Machine-learning estimates for possibly hypothetical materials (not calculations)

With ML-r2SCAN meta-GGA, we obtain for Te5PbAl (Imma) a sunlight absorbed by an opaque piece of 43.7 %.

With ML-r2SCAN+rVV10 and r2SCAN, we obtain for BaSrCdAsP (No. 36) an elastic constant (C66) of 36.9 GPa.

With ML-r2SCAN+rVV10 with HSE06 band edges, we obtain for cubic LaCd (100) on top of orthorhombic InGaN2 (100) [wurtzite (11-20)] (remark: this method failed a lab check) a hole barrier of 1.60 eV.

Calculations on Cs2Lu3TlSe3S3 (No. 44) with ML-HSE06 hybrid DFT yield a predicted band gap with spin-orbit coupling of 2.34 eV.

Calculations on LaMg9Ta4PdRu6 (No. 11) with ML-r2SCAN meta-GGA yield a width of hyperbolic range of 0.000 eV.

Calculations on InTi2NbN4 (P2/m) with ML-r2SCAN meta-GGA yield a reflectance (650 nm) of 57.2 %.

Calculations on Ca3WN4 (R3m) with ML-HSE06 hybrid DFT yield a volume of 17.7 Å³/atom.

With ML-r2SCAN meta-GGA, we obtain for Be3Al3NbHf2O14 (P321) a predicted least direct gap slope with log volume of -1.72 eV.